Machine-learning estimates, not calculations

Q: What does estimated r²SCAN+rVV10 give for tetragonal ZnGa<sub>2</sub>Te<sub>4</sub>(100) with a marcasite-type CuSe<sub>2</sub>(101) overlayer (remark: this method failed a lab check: work of separation)?
A: The work of separation is 0.3 J/m2.

Task: estimate the estimated r²SCAN+rVV10 result for β-NaFeO2-type LiGaO<sub>2</sub>(010) covered by Li(110) (remark: this method failed a lab check: a work of adhesion's change between two substrates).
Answer: work of separation 2 J/m2

Q: What does estimated r²SCAN+rVV10 give for Be(0001) on TiN(001) (rock salt structure) (remark: this method has passed no lab check, and failed one on pairs that react)?
A: The work of separation is 1.7 J/m2.

Q: What does estimated r²SCAN+rVV10 give for MAX-phase Ti<sub>2</sub>AlN(0001) with a hexagonal Re(10-11) overlayer?
A: The work of separation is 6 J/m2.

Q: What does estimated r²SCAN+rVV10 give for hexagonal Ti(10-11) with a monoclinic TaSb<sub>2</sub>(20-1) overlayer?
A: The work of separation is 3 J/m2.

Q: What does estimated r²SCAN+rVV10 give for fcc Ac(111) with an orthorhombic Pd<sub>2</sub>B(110) overlayer?
A: The work of separation is 2.9 J/m2.

Task: estimate the estimated r²SCAN+rVV10 result for W(110) on Ca-ended CaZrO3(010) (orthorhombic perovskite structure) (remark: this method failed a lab check: a work of adhesion's change between two substrates).
Answer: work of separation 1.5 J/m2

Task: estimate the estimated r²SCAN+rVV10 result for layered antiperovskite Na<sub>4</sub>OI<sub>2</sub>(001) with a trigonal GaPO<sub>4</sub>(10-12) overlayer.
Answer: work of separation 0.6 J/m2

Q: What does estimated r²SCAN+rVV10 give for I4/mmm In(110) on I-42d CdSnAs2(100) (remark: this method failed a lab check: work of separation)?
A: The work of separation is 0.9 J/m2.

Task: estimate the estimated r²SCAN+rVV10 result for rhombohedral B(01-12) with a trirutile Bi<sub>2</sub>MgO<sub>6</sub>(100) overlayer.
Answer: work of separation 4.8 J/m2

Q: What does estimated r²SCAN+rVV10 give for orthorhombic LaScO<sub>3</sub>(001) with a tetragonal AlInP<sub>2</sub>(112) [zincblende (110)] overlayer?
A: The work of separation is 1.7 J/m2.

Q: What does estimated r²SCAN+rVV10 give for tetragonal Sn(101) with a hexagonal Nb<sub>3</sub>Se<sub>4</sub>(10-10) overlayer?
A: The work of separation is 1.2 J/m2.